Estimates, from a fitted model

# ML-estimated Debye temperature θ_D [K]; ML-estimated fusion temperature [K]; ML-estimated thermal conductivity κ [W/(cm K)]; ML-estimated bulk modulus K [GPa]
Pb₁.₈₄Bi₀.₁₆Pd | 158 775 0.143 76
LuNi2Sb2 | 247 1535 0.197 107
Mg₃Te₁₅Ir₂Rh₁₅ | 237 1372 0.081 115
Ni1.77Ru0.23Se | 307 1238 0.0397 134
Co₃GaCr₂ | 423 1547 0.129 196
K₄Ru₉V₅.₄Ti₀.₆O₃₉ | 334 1221 0.0295 53
YGe₂Pd₅ | 249 1450 0.090 140
Mo₀.₁₈Nb₀.₈₂ | 290 2418 0.494 184